Surrogate-model predictions

With ML-predicted r2SCAN, we obtain for Te-site Si with an adjacent Te vacancy in charge state -2 in zinc-blende CdTe an activation energy for migration of 1.7 eV.